{"compound": "NiYZr", "space_group": "Pnma", "system": "(210) surface", "method": "ML-r²SCAN", "E_vac − EF [eV]": 3.53}
{"compound": "Lu3ZnAs3Te", "space_group": "I-43m", "system": "(110) surface", "method": "ML-r²SCAN", "E_vac − EF [eV]": 4.31}